ML-DFT-r2SCAN gives a-SiO2/(Dy,Mo)Ox/a-HfO2 (Dy:Mo = 50:50 in the interlayer) (remark: a learned potential made the glass; this method failed a lab check; the HfO2 is largely crystalline) a threshold shift of -0.237 V.